A fitted model's guesses for known or invented materials (not calculations).

## MgPtIrO6 (space group P-31c)
ML-r2SCAN+U results
remark: without LO-TO splitting
top optical phonon: 690 cm⁻¹

## Ni2TiNbO6 (space group P21/m)
ML-r2SCAN+U results
remark: without LO-TO splitting
top optical phonon: 766 cm⁻¹

## Ca2As2O7·2H2O (space group P-1)
ML-DFT (r2SCAN) results
remark: without LO-TO splitting
top optical phonon: 3593 cm⁻¹

## CaZn3S4 (space group Pmn21)
ML-r2SCANh results
remark: without LO-TO splitting
top optical phonon: 354 cm⁻¹

## AlSb (space group F-43m)
ML-HSE06+D3 results
remark: without LO-TO splitting
top optical phonon: 325 cm⁻¹

## Ca2MnTlPd2F18 (space group Cmc21)
ML-r2SCAN+U results
remark: without LO-TO splitting
top optical phonon: 659 cm⁻¹

## TiTe3O8 (space group Ia-3)
ML-hybrid DFT (HSE06) results
remark: without LO-TO splitting
top optical phonon: 884 cm⁻¹

## Mg30Mn2Cr3CoO38 (space group P4/mmm)
ML-r2SCAN+U results
remark: without LO-TO splitting
top optical phonon: 662 cm⁻¹